ML estimates for possibly hypothetical materials.

Calculations on amorphous La76Sr24 oxide with ML-r2SCAN+rVV10 (remark: a learned potential made the glass) yield a formation energy relative to the pure elements of -3.48 eV atom⁻¹.

Calculations on Ge₃₁Sb₆Se₃₇S₂₆ glass with ML-r2SCAN+rVV10 (remark: a learned potential made the glass) yield a formation energy relative to the pure elements of -0.20 eV atom⁻¹.

Calculations on Si₁₆C₄₉O₁₁H₂₄ glass (mass density 2.329 g cm⁻³) with ML-r2SCAN+rVV10 (remark: a learned potential made the glass) yield a formation energy relative to the pure elements of -0.23 eV atom⁻¹.

Calculations on (Y₂O₃)₀.₃₁₆(ZrO₂)₀.₅₅₃(HfO₂)₀.₁₃₂ glass with ML-r2SCAN+rVV10 (remark: a learned potential made the glass) yield a formation energy relative to the pure elements of -3.77 eV atom⁻¹.

Calculations on amorphous Ge66Zn18Ca16 oxide with ML-r2SCAN+rVV10 (remark: a learned potential made the glass) yield a formation energy relative to the pure elements of -1.94 eV atom⁻¹.

Calculations on amorphous Zr71Pb15Hf14 oxide with ML-r2SCAN+rVV10 (remark: a learned potential made the glass) yield a formation energy relative to the pure elements of -3.42 eV atom⁻¹.

With ML-r²SCAN, we obtain for W₃₇Mo₅Si₁₀B₄₈ glass (remark: a learned potential made the glass) a formation energy relative to the pure elements of 0.03 eV atom⁻¹.

Calculations on amorphous Al59Ti24Ta14Si3 oxide with ML-r2SCAN+rVV10 (remark: a learned potential made the glass) yield a formation energy relative to the pure elements of -3.20 eV atom⁻¹.

With ML-r2SCAN+rVV10, we obtain for Si₀.₉₁Zr₀.₀₉O₁.₀₆₃N₀.₆₂₄ glass (remark: a learned potential made the glass) a formation energy relative to the pure elements of -2.21 eV atom⁻¹.

Calculations on non-crystalline Al₉₄C₆ (mass density 2.202 g cm⁻³) with ML-r2SCAN+rVV10 (remark: a learned potential made the glass) yield a formation energy relative to the pure elements of 0.20 eV atom⁻¹.

Calculations on (P₂O₅)₀.₇₁₇(Ga₂O₃)₀.₁₇(GeO₂)₀.₁₁₃ glass with ML-r2SCAN+rVV10 (remark: a learned potential made the glass) yield a formation energy relative to the pure elements of -2.25 eV atom⁻¹.

With ML-r2SCAN+rVV10, we obtain for Al₀.₅₃Si₀.₃₃Sc₀.₁₄O₀.₇₃₁N₀.₆₂₃ glass (remark: a learned potential made the glass) a formation energy relative to the pure elements of -2.29 eV atom⁻¹.

Calculations on amorphous Hf56La24Sc13Al7 oxide with ML-r2SCAN+rVV10 (remark: a learned potential made the glass) yield a formation energy relative to the pure elements of -3.74 eV atom⁻¹.

With ML-r²SCAN, we obtain for non-crystalline Fe₅₈Co₁₄Ta₁₄Cr₁₄ (remark: a learned potential made the glass) a formation energy relative to the pure elements of 0.18 eV atom⁻¹.

Calculations on amorphous Se61Ge39 with ML-r2SCAN+rVV10 (remark: a learned potential made the glass) yield a formation energy relative to the pure elements of -0.18 eV atom⁻¹.

With ML-r²SCAN, we obtain for Ti₅₈Si₄₂ glass (remark: a learned potential made the glass) a formation energy relative to the pure elements of -0.53 eV atom⁻¹.

With ML-r2SCAN+rVV10, we obtain for amorphous La50Ta34Pb11Si5 oxide (remark: a learned potential made the glass) a formation energy relative to the pure elements of -3.33 eV atom⁻¹.

Calculations on amorphous As16Ga22Ge12Se50 with ML-r2SCAN+rVV10 (remark: a learned potential made the glass) yield a formation energy relative to the pure elements of -0.34 eV atom⁻¹.

With ML-r2SCAN+rVV10, we obtain for (ZnO)₀.₆₂(WO₃)₀.₂₃(GeO₂)₀.₁₅ glass (remark: a learned potential made the glass) a formation energy relative to the pure elements of -1.85 eV atom⁻¹.

Calculations on non-crystalline Co₅₆Fe₂₁B₂₃ with ML-r²SCAN (remark: a learned potential made the glass) yield a formation energy relative to the pure elements of 0.00 eV atom⁻¹.

Calculations on Al₀.₃₅Si₀.₃Zr₀.₂₂B₀.₁₃O₁.₆₃₁N₀.₀₈₆ glass with ML-r2SCAN+rVV10 (remark: a learned potential made the glass) yield a formation energy relative to the pure elements of -3.02 eV atom⁻¹.

With ML-r2SCAN+rVV10, we obtain for (Li₂O)₀.₅₀₄(SiO₂)₀.₂₅₆(SnO₂)₀.₁₃₅(WO₃)₀.₁₀₅ glass (remark: a learned potential made the glass) a formation energy relative to the pure elements of -2.45 eV atom⁻¹.

With ML-r2SCAN+rVV10, we obtain for amorphous Ta70Al14Bi9Ti7 oxide (remark: a learned potential made the glass) a formation energy relative to the pure elements of -2.96 eV atom⁻¹.

Calculations on (La₂O₃)₀.₃₂₅(ZrO₂)₀.₃₈₄(HfO₂)₀.₂₉₁ glass with ML-r2SCAN+rVV10 (remark: a learned potential made the glass) yield a formation energy relative to the pure elements of -3.75 eV atom⁻¹.

With ML-r2SCAN+rVV10, we obtain for Zn₈₉N₁₁ glass (mass density 2.479 g cm⁻³) (remark: a learned potential made the glass) a formation energy relative to the pure elements of 0.12 eV atom⁻¹.

Calculations on Si₂₁Te₁₉Se₆₀ glass with ML-r2SCAN+rVV10 (remark: a learned potential made the glass) yield a formation energy relative to the pure elements of -0.23 eV atom⁻¹.

With ML-r2SCAN+rVV10, we obtain for (SiO₂)₀.₅₂₆(Al₂O₃)₀.₁₈₄(La₂O₃)₀.₁₃₂(MgO)₀.₁₅₈ glass (remark: a learned potential made the glass) a formation energy relative to the pure elements of -3.23 eV atom⁻¹.

Calculations on (MgO)₀.₇₆(SrO)₀.₁₅(TiO₂)₀.₀₉ glass with ML-r2SCAN+rVV10 (remark: a learned potential made the glass) yield a formation energy relative to the pure elements of -2.96 eV atom⁻¹.

Calculations on (SiO₂)₀.₆(CaO)₀.₄ glass with ML-r2SCAN+rVV10 (remark: a learned potential made the glass) yield a formation energy relative to the pure elements of -3.17 eV atom⁻¹.

Calculations on Y₀.₄₄Hf₀.₃Al₀.₂₆O₀.₈₉₅N₀.₅₀₃ glass with ML-r2SCAN+rVV10 (remark: a learned potential made the glass) yield a formation energy relative to the pure elements of -2.89 eV atom⁻¹.

With ML-r2SCAN+rVV10, we obtain for Li₅₃Se₄₁S₆ glass (remark: a learned potential made the glass) a formation energy relative to the pure elements of -0.99 eV atom⁻¹.

With ML-r2SCAN+rVV10, we obtain for amorphous Al58Cu29Ti13 oxide (remark: a learned potential made the glass) a formation energy relative to the pure elements of -2.78 eV atom⁻¹.